Crystal	Symmetry	Method	Result
LaNbO6V	C2	ML-hybrid DFT (HSE06)	high-frequency dielectric constant 4.49
Al5Mg3NaS8Te4Zn	Pm	ML-DFT (r2SCAN)	high-frequency dielectric constant 4.75
Ca6O8Zr	Fm-3m	ML-hybrid DFT (HSE06)	high-frequency dielectric constant 3.25
BBe2CuS4	Pmn2_1	ML-DFT (r2SCAN)	high-frequency dielectric constant 6.03
HgMg3O4	Pmn2_1	ML-hybrid DFT (HSE06)	high-frequency dielectric constant 3.48
BaCa2Se4Sr	P2/m	ML-DFT (r2SCAN)	electronic contribution to the dielectric constant from r2SCAN 4.91
LiNa3O2	Ibam	ML-DFT (r2SCAN)	high-frequency dielectric constant 2.74
O17Rb18Ti4	P-1	ML-hybrid DFT (HSE06)	high-frequency dielectric constant 2.66
AlBS3	Cc	ML-DFT (r2SCAN)	electronic contribution to the dielectric constant from r2SCAN 5.08
Cd2OTe3Zn2	C2	ML-hybrid DFT (HSE06)	high-frequency dielectric constant 7.17
Cu3FeO3	Pca2_1	ML-hybrid DFT (HSE06)	high-frequency dielectric constant 6.01
Mg3GeO5	R-3m	ML-DFT (r2SCAN)	high-frequency dielectric constant 3.04